{"formula": "CdS₄Sc₂ thiospinel", "case": "(311) slab", "xc": "ML-DFT-r2SCAN", "surface energy [J/m2]": 0.78}